Surrogate-model predictions

ML-estimated HSE06 predicts that the Se–O complex ($\mathrm{Se_{O}}$–$\mathrm{O_{i}}$) in m-hafnium oxide (remark: shallow levels aren't counted) has an ε(2-/0) − E$_v$ of 3.05 eV.